Au4Ba2Ge3As [P-4m2, tetragonal]
functional: ML-r2SCAN
550 nm reflectance: 47.2 %